{"formula": "monoclinic CuS₂Cl", "sg": "P2₁/c", "xc": "ML-r²SCAN+rVV10", "mean electron mass [m_e]": 1.40}
{"formula": "monoclinic Sr₂PH", "sg": "P2₁/c", "xc": "ML-r²SCAN+rVV10", "mean electron mass [m_e]": 0.93}
{"formula": "rhombohedral Rb₄Np₅Nb₁₅Se₈S₂₄", "sg": "R3̄m", "xc": "ML-r2SCAN", "mean electron mass [m_e]": 1.60}
{"formula": "orthorhombic C₁₀H₂₄BN₃", "sg": "Cmce", "xc": "ML-r²SCAN+rVV10", "mean electron mass [m_e]": 2.06}